These calculated values have been blurred a little, so none is exact

With approximate HSE06, we obtain for the complex formed by Nb replacing Hf and an O-site vacancy (Nb_Hf–V_O) in monoclinic HfO2 a binding energy Eb (positive if bound) for Nb_Hf[-] + V_O[0] -> (Nb_Hf–V_O)[-] of 0.49 eV.
With approximate HSE06, we obtain for the complex formed by Ge replacing Ga and a H interstitial (Ge_Ga–H_i) in GaN a binding energy Eb (positive if bound) for Ge_Ga[+] + H_i[+] -> (Ge_Ga–H_i)[2+] of -0.58 eV.
Calculations on the complex formed by Ge replacing Si and O replacing C (Ge_Si–O_C) in 4H-SiC with approximate HSE06 yield a binding energy Eb (positive if bound) for Ge_Si[0] + O_C[+] -> (Ge_Si–O_C)[+] of 0.33 eV.
Calculations on the complex formed by Ca replacing Al and Ti replacing Al (Ca_Al–Ti_Al) in alpha-Al2O3 with approximate HSE06 yield an E(+/2+) - E_VBM of 0.03 eV.